ML-DFT-HSE06 gives a-TaSiON (18.7 at.% Ta, 15.3 at.% Si, 42.9 at.% O and 23.1 at.% N) (remark: a learned potential made the glass) an estimated electronic band gap taking tail states into account of 3.21 eV.

ML-DFT-r2SCAN gives Ba$_4$Ca$_7$Zn$_9$In$_8$Ag$_7$ (space group #216) an unscreened plasma frequency of 2.21 eV.

ML-r²SCAN+rVV10 gives Pt (111) deposited on YF$_3$ (001) (β-YF3 type) (remark: this method failed a lab check) an interfacial work of separation of 0.66 J m-2.

ML-DFT-r2SCAN gives Ta$_6$W$_5$Pb$_2$ (space group #139) a shear modulus of 46.0 GPa.

ML-HSE06+SOC predicts that a Mg$_{0.25}$Zn$_{0.75}$O/In$_{0.0625}$Al$_{0.3125}$Ga$_{0.625}$N heterostructure, coherently strained to (10$\bar{1}$0)-oriented ZnO (remark: this method failed a lab check) has a conduction band offset E$_c$(In$_{0.0625}$Al$_{0.3125}$Ga$_{0.625}$N) − E$_c$(Mg$_{0.25}$Zn$_{0.75}$O) of 0.15 eV.

ML-DFT-r2SCAN predicts that LiPdIn$_2$ (space group #225) has a ρ(300 K) of 8.9 μΩ·cm.

ML-DFT-r2SCAN predicts that a Mg$_{28}$Al$_2$In$_3$Bi$_5$(0 0 1) slab (space group #99) has an electron work function of 3.86 eV.

ML-DFT-r2SCAN gives the Al_Cu + Cu_Al antisite pair in Cu$_2$Ru$_6$Al (space group #69) (charge: 0) a total energy change on exchanging the positions of two nearby atoms of -0.10 eV.

ML-r²SCAN+rVV10 with HSE06 band edges predicts that Ti (0001) deposited on ZrO$_2$ (001) (tetragonal zirconia structure) has an n-SBH of 0.93 eV.

ML-DFT-r2SCAN predicts that amorphous Mo56La30Ti14 oxide (remark: a learned potential made the glass) has a DC dielectric constant of 16.7.

ML-DFT-HSE06 predicts that Cs$_3$SiHgSe$_3$S$_7$ (space group #2) has an estimated band gap of 2.46 eV.

ML-r²SCAN+rVV10 gives the HoTl (100)/HfSiO$_4$ (100) interface (remark: this method failed a lab check) an interfacial work of separation of 1.88 J m-2.